# Output of a DFT surrogate (not simulated directly)

* P-3m1 TiTe2(0001) on P-43m Cu3TaTe4(110): ML-r2SCAN+rVV10 with HSE06 band edges (remark: this method failed a lab check) n-type Schottky barrier height 1.4 eV
* F in Al at 650 K: ML-DFT (r2SCAN) ΔG_seg (bulk → GB) -0.7 eV
* glassy (SiO₂)₀.₈₀₂(K₂O)₀.₁₁₄(B₂O₃)₀.₀₈₄: ML-r2SCAN with HSE06's shift (remark: a learned potential made the glass; this method failed a lab check) estimated Tauc band gap 6.8 eV
* interface of AlAs₁₋ₓPₓ (x = 0.1875) with Al₀.₆₂₅Ga₀.₃₇₅As₀.₄₃₇₅P₀.₅₆₂₅, strained to GaAs (001): ML-HSE06+SOC (remark: this method failed a lab check) conduction band offset E_c(second layer) − E_c(first layer) 0.0 eV
* NaBaB3O6 in C2221, interstitial Na: ML-DD-RSH-CAM (remark: further charges may be stable) trap level E_t − E_v (1+/0) 7.8 eV
* Sr7Ca15Mg4 in Fd-3m, (110) surface: ML-DFT (r2SCAN) work function Φ 2.8 eV
* GeNiGa(121) slab in Pmm2: ML-DFT (r2SCAN) work function Φ 4.6 eV
* Y₃Fe₆B₂Ni in R-3m: ML-DFT (r2SCAN) free-carrier plasma frequency 2.2 eV
* AuCu₃/Ge(110) metal-semiconductor junction: ML-r2SCAN with HSE06 band edges (remark: this method failed a lab check) n-type Schottky barrier height 0.6 eV
* amorphous Zr60Mn27Hf13 oxide: ML-r2SCAN+rVV10 (remark: a learned potential made the glass) energy of formation -3.2 eV/atom
* Y₄P₃(01-18) slab in R-3m: ML-DFT (r2SCAN) work function Φ 3.2 eV
* Co₂Mn₅(10-12) slab in P6₃/mmc: an ML model of the study of adsorption in HSE06 (starting from r2SCAN's structures) HSE06 adsorption energy of F -1.3 eV
* GeCr2O8 in P-1: ML-r2SCAN+U formation energy from the elements -1.6 eV/atom
* HfZrZn₄O₈ in P3m1: ML-DFT (r2SCAN) average LTC at room temperature excluding isotope scattering, from r2SCAN Boltzmann transport calculations 8 W/mK
* Ta₅Nb₆Pt in P2₁/m: ML-r2SCAN, from the Fermi surface mean intraband plasma frequency 4.7 eV
* TiAl3 on 3C-SiC(001): ML-DFT (r2SCAN) interfacial energy σ 2.3 J m-2
* Zr₂Ru₅Se₅F₁₈ in P-1: ML-r2SCAN+rVV10 formation energy from the elements -2.3 eV/atom
* Zn4Fe2Ni3Ir in Cmcm: ML-DFT (r2SCAN) incompressibility 171 GPa
* DyNbBRu₃ in P1: ML-DFT (r2SCAN) orientation-averaged linear expansion coefficient α(300 K) 7 10⁻⁶/K
* MgInSbTe in Pmn2₁: ML-DFT (r2SCAN) estimated energy gap 1.2 eV
* TlAg₁₆B₁₅S₃₂ in I-4: ML-DFT (r2SCAN) formation energy from the elements -0.3 eV/atom
* molybdenum sulfide selenide in P-6m2, Nb-on-Mo substitution: ML-r2SCAN+rVV10 with HSE06 band edges (remark: further charges may be stable) trap level E_t − E_v (1+/0) 0.0 eV
* Na₂CdGeSe₄(101) slab in I-4: ML-DFT (r2SCAN) ionization potential 5.2 eV
* glassy Si₀.₅Sn₀.₅O₀.₈N₀.₈: ML-r2SCAN+rVV10 (remark: a learned potential made the glass) energy of formation -1.4 eV/atom